At the ML-r²SCAN+rVV10 level, the monoclinic NaCs$_2$AsCl$_6$ (110) surface (space group P2$_1$/c) shows a specific surface energy of 0.27 J/m².

At the ML-r2SCAN level, the (100) surface of W6CON (space group P42nm) shows a specific surface energy of 2.37 J/m².